Estimated by a model fitted to DFT

Formula  System  Theory  Binding energy (positive if they attract) (between neutral defects) [eV]
4H-silicon carbide  complex formed by substitutional Cl on the Si site and substitutional vanadium on the Si site  surrogate HSE06  1.17